Formula & Space group & Method & Result \\
\hline
copper vanadium oxide (Cu2V2O7) & C2/c & ML-r²SCAN and HSE06 & electronic part of the relative permittivity (εel) 4.13 \\
K2TaSbO6 & Fm-3m & ML-DFT (r2SCAN) & ε∞ (r2SCAN) 4.23 \\